These calculated values have been blurred a little, so none is exact

The Zr_{Hf}–F_{O} complex in monoclinic HfO2 was studied in approximate HSE06, where its binding energy (positive if they attract) (F_O(0) + Zr_Hf(-1) → F_O–Zr_Hf(-1)) equals 0.41 eV.

The Si_{B}–C_{N} complex in BN [F-43m, #216] was studied in approximate HSE06, where its binding energy (positive if they attract) (C_N(0) + Si_B(+1) → C_N–Si_B(+1)) equals -0.18 eV.

The Li_{Ga}–Cd_{Ga} complex in GaN was studied in approximate HSE06, where its binding energy (positive if they attract) (Cd_Ga(-1) + Li_Ga(-1) → Cd_Ga–Li_Ga(-2)) equals 0.19 eV.

Ge on Si's site next to a vacancy of Si in beta-Si3N4 [P63/m] was studied in approximate HSE06 (remark: Ge_Si–v_Si(-4) may not be converged; Ge_Si–v_Si can rearrange into a lower defect; v_Si(-4) may not be converged; v_Si can rearrange into a lower defect), where its binding energy (positive if they attract) (Ge_Si(0) + v_Si(-4) → Ge_Si–v_Si(-4)) equals 0.03 eV.

Hf on La's site next to interstitial H in hexagonal La2O3 [P-3m1] was studied in approximate HSE06 (remark: a level of Hf_La–H_i(-2) may be missing), where its binding energy (positive if they attract) (Hf_La(-1) + H_i(-1) → Hf_La–H_i(-2)) equals -0.33 eV.

The Si_{As}–Ga_{As} complex in GaAs was studied in approximate HSE06, where its binding energy (positive if they attract) (Ga_As(+1) + Si_As(-1) → Ga_As–Si_As(0)) equals 0.18 eV.

The Fe_{i}–C_{Si} complex in Si was studied in approximate HSE06, where its binding energy (positive if they attract) (Fermi level at mid-gap) equals -0.53 eV.

Within approximate HSE06, the Y_{Al}–Y_{Al} complex in AlN is found to have a binding energy (positive if they attract) (Y_Al(0) + Y_Al(+1) → Y_Al–Y_Al(+1)) of -0.38 eV.

Al on C's site next to B on C's site in C [Fd-3m] was studied in approximate HSE06, where its binding energy (positive if they attract) (Al_C(-1) + B_C(-1) → Al_C–B_C(-2)) equals -2.67 eV.

The F_{O}–Al_{Ti} complex in rutile TiO2 [P4_2/mnm, #136] was studied in approximate HSE06 (remark: sensitive to the host's soft mode), where its binding energy (positive if they attract) (Fermi level at mid-gap) equals 0.17 eV.

Within approximate HSE06, the N_{O}–F_{O} complex in ordered Hf0.5Zr0.5O2 [Pc, #7] (an ordered alloy) is found to have a binding energy (positive if they attract) (between neutral defects) of 4.01 eV.

Within approximate HSE06, the H_{i}–H_{i} complex in rutile GeO2 [P4_2/mnm, #136] is found to have a binding energy (positive if they attract) (Fermi level at the conduction band's bottom) of -0.41 eV.

Within approximate HSE06, the O_{i}–Mg_{Zn} complex in InGaZnO4 [P2/m, #10] (an ordered alloy) is found to have a binding energy (positive if they attract) (Fermi level at the conduction band's bottom) of 0.31 eV.

The H_{i}–P_{Si} complex in ZrSiO4 [I4_1/amd, #141] was studied in approximate HSE06, where its binding energy (positive if they attract) (P_Si(+1) + H_i(-1) → P_Si–H_i(0)) equals 0.82 eV.

The O_{i}–H_{i} complex in alpha-Al2O3 was studied in approximate HSE06 (remark: the host may rearrange around H_i–O_i(+3); the host may rearrange around O_i(+2)), where its binding energy (positive if they attract) (Fermi level at the valence band's top) equals -0.05 eV.

F on O's site next to Nb on Ti's site in tetragonal SrTiO3 [I4/mcm] was studied in approximate HSE06 (remark: sensitive to the host's soft mode; the perfect host can distort, which the reference lacks), where its binding energy (positive if they attract) (Fermi level at the conduction band's bottom) equals 0.01 eV.

Within approximate HSE06, Ag on Cd's site next to P on Te's site in zinc-blende CdTe [F-43m] is found to have a binding energy (positive if they attract) (Ag_Cd(-1) + P_Te(-1) → Ag_Cd–P_Te(-2)) of -0.2 eV.

Within approximate HSE06, the O_{i}–Hf_{In} complex in bixbyite In2O3 is found to have a binding energy (positive if they attract) (Hf_In(+1) + O_i(-2) → Hf_In–O_i(-1)) of 1.39 eV.

Within approximate HSE06, the Mg_{Si}–Ge_{Si} complex in low quartz (SiO2) (remark: the host may rearrange around Mg_Si(0)) is found to have a binding energy (positive if they attract) (Ge_Si(0) + Mg_Si(0) → Ge_Si–Mg_Si(0)) of 0.51 eV.

The Y_{Hf}–F_{O} complex in zircon-type HfSiO4 was studied in approximate HSE06, where its binding energy (positive if they attract) (F_O(+1) + Y_Hf(-1) → F_O–Y_Hf(0)) equals 0.65 eV.

Within approximate HSE06, the V_{Zr}–V_{O} complex in monoclinic ZrO2 (remark: the host may rearrange around v_O–v_Zr(+2); a lower state of v_O–v_Zr(+2) may be missing; the host may rearrange around v_Zr(0); v_Zr can rearrange into a lower defect) is found to have a binding energy (positive if they attract) (v_O(+2) + v_Zr(0) → v_O–v_Zr(+2)) of 1.13 eV.

The N_{S}–Cl_{S} complex in 2H-MoS2 [P6_3/mmc, #194] was studied in approximate HSE06, where its binding energy (positive if they attract) (Cl_S(0) + N_S(-1) → Cl_S–N_S(-1)) equals 0.4 eV.

The F_{O}–B_{Si} complex in sinoite (Si2N2O) was studied in approximate HSE06, where its binding energy (positive if they attract) (B_Si(-1) + F_O(+1) → B_Si–F_O(0)) equals 3.01 eV.

The V_{O}–Zn_{Sn} complex in rutile SnO2 [P4_2/mnm, #136] was studied in approximate HSE06, where its binding energy (positive if they attract) (Zn_Sn(-2) + v_O(+2) → Zn_Sn–v_O(0)) equals 2.66 eV.

The V_{Ga}–Sn_{In} complex in CuAu-I ordered In0.5Ga0.5As [P-4m2, #115] (an ordered alloy) was studied in approximate HSE06 (remark: Sn_In–v_Ga can rearrange into a lower defect; v_Ga can rearrange into a lower defect), where its binding energy (positive if they attract) (Sn_In(+1) + v_Ga(-2) → Sn_In–v_Ga(-1)) equals 0.83 eV.

Within approximate HSE06, Na on Zn's site next to a vacancy of Zn in zinc-blende ZnS [F-43m] (remark: the host may rearrange around Na_Zn–v_Zn(0); Na_Zn–v_Zn can rearrange into a lower defect; the host may rearrange around v_Zn(+1)) is found to have a binding energy (positive if they attract) (Na_Zn(-1) + v_Zn(+1) → Na_Zn–v_Zn(0)) of 1.2 eV.

The N_{O}–N_{O} complex in ZnO was studied in approximate HSE06, where its binding energy (positive if they attract) (N_O(+1) + N_O(+1) → N_O–N_O(+2)) equals 3.83 eV.

Within approximate HSE06, the Li_{i}–C_{O} complex in beta-Ga2O3 [C2/m, #12] is found to have a binding energy (positive if they attract) (between neutral defects) of 0.44 eV.

The N_{O}–Ge_{Y} complex in cubic Y2O3 [Ia-3, #206] was studied in approximate HSE06 (remark: Ge_Y–N_O(+5) may not be converged), where its binding energy (positive if they attract) (Ge_Y(+1) + N_O(+4) → Ge_Y–N_O(+5)) equals -0.06 eV.

The Ta_{W}–O_{Se} complex in 2H-WSe2 was studied in approximate HSE06, where its binding energy (positive if they attract) (between neutral defects) equals 0.4 eV.

The N_{O}–N_{O} complex in rhombohedral LaAlO3 was studied in approximate HSE06, where its binding energy (positive if they attract) (N_O(0) + N_O(+1) → N_O–N_O(+1)) equals 2.49 eV.

The P_{Si}–F_{C} complex in 4H-SiC was studied in approximate HSE06, where its binding energy (positive if they attract) (F_C(+1) + P_Si(+1) → F_C–P_Si(+2)) equals 0.11 eV.